Task: estimate the ML-r²SCAN+rVV10 with HSE06 band edges result for the Pb(111)/M′-fergusonite-type YTaO4(−111) interface.
Answer: Schottky barrier to the conduction band 1.48 eV

Task: estimate the ML-r²SCAN+rVV10 with HSE06 band edges result for Ni(001) on TeO2(100) (paratellurite structure).
Answer: Schottky barrier to the conduction band 2.06 eV

Q: What does ML-r²SCAN+rVV10 with HSE06 band edges give for K(110) on In2O3(11−20) (corundum structure)?
A: The Schottky barrier to the conduction band is -0.74 eV.

Task: estimate the ML-r²SCAN+rVV10 with HSE06 band edges result for the Zn(0001)/orthorhombic perovskite-type LaGaO3(100) interface.
Answer: Schottky barrier to the conduction band 1.66 eV

Task: estimate the ML-r²SCAN+rVV10 with HSE06 band edges result for the Cu3Au(111)/bixbyite-type Y2O3(110) interface.
Answer: Schottky barrier to the conduction band 2.62 eV

Q: What does ML-r²SCAN+rVV10 with HSE06 band edges give for the Cd(0001)/ZrO2(110) (polar orthorhombic hafnia type) interface?
A: The Schottky barrier to the conduction band is 1.93 eV.

Task: estimate the ML-r²SCAN+rVV10 with HSE06 band edges result for Ir(001) on PbF2(110) (fluorite structure).
Answer: Schottky barrier to the conduction band 2.92 eV

Task: estimate the ML-r²SCAN+rVV10 with HSE06 band edges result for the Pd(001)/X2 oxyorthosilicate-type Y2SiO5(−111) interface.
Answer: Schottky barrier to the conduction band 3.60 eV

Task: estimate the ML-r²SCAN+rVV10 with HSE06 band edges result for the La(111)/scheelite-type BaWO4(101) interface.
Answer: Schottky barrier to the conduction band 1.04 eV

Task: estimate the ML-r²SCAN+rVV10 with HSE06 band edges result for AgMg(110) on Ta2O5(111) (B-type pentoxide structure).
Answer: Schottky barrier to the conduction band 0.57 eV

Task: estimate the ML-r²SCAN+rVV10 with HSE06 band edges result for Be(0001) on SiO2(101) (α-cristobalite structure).
Answer: Schottky barrier to the conduction band 4.52 eV

Q: What does ML-r²SCAN+rVV10 with HSE06 band edges give for Ag(001) on Y2Si2O7(110) (thortveitite structure)?
A: The Schottky barrier to the conduction band is 2.53 eV.

Task: estimate the ML-r²SCAN+rVV10 with HSE06 band edges result for the Ce(001)/lithiophosphate-type Li3PO4(110) interface.
Answer: Schottky barrier to the conduction band 2.84 eV

Task: estimate the ML-r²SCAN+rVV10 with HSE06 band edges result for the Ir(001)/scheelite-type LiYF4(112) interface.
Answer: Schottky barrier to the conduction band 4.86 eV

Q: What does ML-r²SCAN+rVV10 with HSE06 band edges give for the In(101)/β-NaFeO2-type LiGaO2(010) interface?
A: The Schottky barrier to the conduction band is 1.40 eV.

Task: estimate the ML-r²SCAN+rVV10 with HSE06 band edges result for the Al(111)/zircon-type ZrSiO4(100) interface.
Answer: Schottky barrier to the conduction band 1.45 eV